# A fitted model's guesses for materials that may not exist (not first-principles results)

[ML-r2SCAN meta-GGA] Cu2ZnSnO4 [Cmcm] (remark: without LO-TO splitting): top zone-centre optical mode = 722 cm-1
[ML-HSE06 hybrid DFT] amorphous Sr41Al25Si23Mg11 oxide (remark: a learned potential made the glass): predicted electronic gap counting tail states = 5.00 eV
[ML-r2SCAN meta-GGA] (112) BaAu4As4 surface [I4/m]: WF = 4.39 eV
[ML-r2SCAN with HSE06 band edges] ScPd3 on InAlAs2(001) (remark: this method failed a lab check): n-type SBH = 0.50 eV
[ML-r2SCAN with HSE06 band edges] YMo2SbO9 [C2/c], Hf on Mo's site (remark: further charges may be stable): acceptor level (0/−1) above Ev = 1.78 eV
[ML-HSE06 hybrid DFT] Cd7SnP16 [P1]: predicted band gap Eg = 1.36 eV
[ML-r2SCAN meta-GGA] Ga2Y4O9 [C2/m]: electronic dielectric permittivity εel (r2SCAN meta-GGA) = 3.66
[ML-r2SCAN meta-GGA] Li2ThAg2Pd2Au4 [Cccm]: bulk resistivity at room temperature = 16.7 uOhm cm